Estimates, from a fitted model

Columns: ML-estimated C11 [GPa]; ML-estimated shear modulus [gigapascals]; ML-estimated heat of formation [eV atom⁻¹]; ML-estimated bulk modulus K [GPa]
Al4Ge2RhYb2: 170, 49.5, -0.76, 90
Se3TiY: 110, 31.4, -1.7, 63
Sb0.04P0.96S1.01 (Fm-3m): 27, 8.2, -0.19, 13
Br12Cs2HgNi2Tl4: 27, 6.9, -1.0, 16
Ca3Ce3Ho2N8: 220, 70, -1.7, 120
FIZn: 49, 11.4, -1.6, 23
Y0.92Sc0.08N: 320, 127, -2.0, 180
V0.47Fe0.53: 210, 80, -0.17, 160
Ge0.75Sn2.25N4: 330, 120, -0.06, 190
AgRu: 260, 66, 0.38, 180
Nb0.9I0.1 (Im-3m): 220, 49.2, -0.10, 160
Zn0.13Mg0.87Te: 55, 13.1, -1.0, 40
As0.2NdP0.8: 170, 51, -1.7, 80
Ta0.3P0.7: 320, 116, -0.68, 180
KLiO4Se (P63): 53, 15.7, -1.7, 29
Sc0.15Zr0.85: 130, 37.0, -0.08, 80